# Machine-learning estimates for possibly hypothetical materials

With ML-r2SCAN+rVV10, we obtain for Fm-3m SrF2(110) on R-3m BaTiF6(11-20) a shortest distance across the interface of 2.4 Å.

With ML-r2SCAN+rVV10, we obtain for trigonal TiSe$_2$(0001) deposited on monoclinic Bi$_2$Se$_3$O$_{10}$(110) a shortest distance across the interface of 3.0 Å.

Calculations on P42/mnm MnF2(100) on Fd-3m Si(100), fit 2 with ML-r2SCAN+rVV10 yield a shortest distance across the interface of 1.7 Å.

Calculations on rhombohedral RbNdO$_2$(0001) deposited on hexagonal ZnO(0001)B, fit 3 with ML-r2SCAN+rVV10 yield a shortest distance across the interface of 2.9 Å.

Calculations on PbFCl-type NdOCl(001) deposited on cubic TiNiSn(110) with ML-r2SCAN+rVV10 yield a shortest distance across the interface of 2.4 Å.

Calculations on eulytite-type Bi$_4$Ge$_3$O$_{12}$(110) deposited on fcc Au(111), fit 4 with ML-r2SCAN+rVV10 yield a shortest distance across the interface of 2.2 Å.

Calculations on tetragonal Sn(110) deposited on L12 NbRh$_3$(100) with ML-r2SCAN+rVV10 yield a shortest distance across the interface of 2.6 Å.

Calculations on tetragonal TiH$_2$(101) deposited on trigonal Pd$_3$P$_2$S$_8$(0001) with ML-r2SCAN+rVV10 yield a shortest distance across the interface of 2.3 Å.

Calculations on body-centered tetragonal In(101) deposited on monoclinic HfS$_3$(001), fit 2 with ML-r2SCAN+rVV10 yield a shortest distance across the interface of 3.0 Å.

With ML-r2SCAN+rVV10, we obtain for cubic ZnS(110) deposited on cubic NaCl(100), fit 2 a shortest distance across the interface of 2.5 Å.

With ML-r2SCAN+rVV10, we obtain for Pm-3m NiAl(110) on C2/c Cu6Sn5(001) a shortest distance across the interface of 2.4 Å.

With ML-r2SCAN+rVV10, we obtain for Im-3m Ta(100) on C2/m SrBi2O4(100) a shortest distance across the interface of 2.0 Å.

With ML-r2SCAN+rVV10, we obtain for rhombohedral LaCuO$_3$(11-20) deposited on cubic PdCu$_3$(110) a shortest distance across the interface of 1.9 Å.

With ML-r2SCAN+rVV10, we obtain for cubic RuAl(110) deposited on α-W(110), fit 2 a shortest distance across the interface of 2.5 Å.

Calculations on MAX-phase Ti$_2$GaN(0001) deposited on cubic C(110), fit 3 with ML-r2SCAN+rVV10 yield a shortest distance across the interface of 2.1 Å.

With ML-r2SCAN+rVV10, we obtain for ferroelectric orthorhombic ZrO$_2$(100) deposited on orthorhombic CaNb$_2$O$_4$(011) a shortest distance across the interface of 2.1 Å.